Formula; Functional; Remark; Result
TaMoN/c-BN (110) interface; ML-r²SCAN; -; specific interfacial energy 2.64 J/m^2
β-Al0.25In0.25Ga1.5O3/β-Al1.25In0.5Ga0.25O3 heterojunction on β-Ga2O3(010); an ML model of a dielectric-dependent hybrid+SOC; this method failed a lab check; ΔEv (first layer relative to the second layer) 0.16 eV